Calculated results with some random noise added

At the approximate HSE06 level, Si on Hf's site next to Si on Hf's site in HfO2 [Pca21] shows a binding energy Eb (positive means attraction) for neutral pair from neutral constituents of 0.79 eV.